ML-r²SCAN0 predicts that monoclinic O8Sn3Sr2 in P21/m (remark: without LO-TO splitting) has a top zone-centre optical mode of 677 cm⁻¹. ML-r²SCAN with hybrid band edges predicts that amorphous Al0.9La0.1O1.5 on monolayer MoS2 (remark: a learned potential made the glass; this method failed a lab check) has an electron barrier height of 2.60 eV. ML-PBEsol+SOC gives Ir5InGa4 in P4/mmm a room-temperature resistivity of 12.7 μΩ cm. ML-r²SCAN+rVV10 predicts that a film of cubic GeTe(111) on monoclinic CuAl(001) (remark: this method failed a lab check) has a W_sep of 1.59 J/m^2. ML-r2SCAN gives monoclinic Fe3Pt2 in C2 a plasma frequency of 5.00 eV. ML-r2SCAN predicts that the (010) facet of monoclinic GaGe2Mg2N6Y in Cm has an ionisation energy of 4.60 eV. ML-r2SCAN gives orthorhombic Ni4Sc2Zn3 in Cmce a formation energy of -0.37 eV atom⁻¹. ML-r²SCAN+rVV10 with HSE06 band edges gives P63mc BeO(10-10) on I41/amd LuVO4(110) a valence band offset ΔEv (positive if lower in LuVO4) of 0.76 eV. ML-r²SCAN+rVV10 predicts that the (110) facet of tetragonal silicon ditelluride in I-42d has an ionisation energy of 5.52 eV. ML-r²SCAN+D3 predicts that amorphous SiAsTeSe (atomic ratio Si:As:Te:Se = 9:5:66:20) (remark: a learned potential made the glass) has an estimated bandgap energy with band tails omitted of 1.07 eV. ML-r²SCAN, quasi-harmonic to first order gives cubic AlLu3O in Pm-3m a direction-averaged linear expansion coefficient αL(300 K) computed with the r2SCAN functional of 10.7 ppm/°C. ML-HSE06 gives amorphous Si66La19Ti15 oxide (remark: a learned potential made the glass) an estimated bandgap energy with band tails included of 4.87 eV.